A fitted model's guesses (not simulated directly).

ML-r2SCAN gives ScTi4FeSb2As in #140 a modulus of rigidity of 60 GPa. ML-RPBE predicts that the MgNi2F3(001) surface in #64 has an Ead of H using RPBE of -0.20 eV. ML-r²SCAN+rVV10 predicts that CPOBrCl2 in #14 has a hole mass of 6.5 m₀. ML-r2SCAN predicts that the C11H13N2O5PZn(011) surface in #4 (from the bulk band edges) has an ionization potential (IP) of 6.26 eV. ML-r2SCAN predicts that a W3Os/amorphous Al2O3 gate stack, with 7 O/nm² at the interface (remark: a learned potential made the glass) has an unrelaxed work of separation of 1.76 J m⁻². ML-r²SCAN on a learned potential's paths predicts that O migration by the vacancy mechanism in SrSnO3 in Pnma (charge: -2, path: the easiest) has an activation energy for migration of 0.75 eV. ML-HSE06 gives AsIrSe3 in #1 a predicted bandgap energy of 0.90 eV. ML-r²SCAN+rVV10 gives (N2H6)(C2O2N8) in P3 a modulus of rigidity of 8.7 GPa. ML-r2SCAN predicts that the a-SiO2/a-HfO2 interface with Po–Tc oxide interlayer (cation ratio 75:25) (remark: a learned potential made the glass; this method failed a lab check; the HfO2 is largely crystalline) has a threshold voltage shift of -0.753 V. ML-r2SCAN gives a W3La/amorphous ZrO2 gate stack (remark: a learned potential made the glass; this method failed a lab check) an effective work function (EWF) of 3.57 eV. ML-r2SCAN predicts that the B–Be antisite pair in RbBe2(BO3)Cl2 in #167 (charge: 0) has a defect formation energy E_form of a closely spaced antisite pair of 1.76 eV. ML-r²SCAN+rVV10 gives I4mm Pb2ZrTiO6(110) [perovskite (100)] on P-4m2 InGaAs2(100) [zincblende (110)] (remark: this method failed a lab check) a separation work of 0.73 J m⁻². ML-HSE06+SOC gives the InxGa1−xP (x = 0.25)/AlxGa1−xP (x = 0.125) heterojunction on a (001) GaAs substrate (remark: this method failed a lab check) a hole barrier from In0.25Ga0.75P into Al0.125Ga0.875P of -0.03 eV. ML-r2SCAN predicts that LiScBeP2 in P3m1 has an average electron effective mass of 0.43 m₀. ML-PBE0 predicts that RaCdW2O8 in C2/m has an enthalpy of formation of -2.26 eV atom⁻¹. ML-r²SCAN+rVV10 predicts that the Zn (0001)/monolayer GeS junction has an unrelaxed work of separation W_sep of 0.54 J m⁻².